Machine-learning estimates (not simulated directly):

monolayer ZrNCl on TaC(100) by ML-r2SCAN+rVV10 → unrelaxed work of separation 0.70 J/m²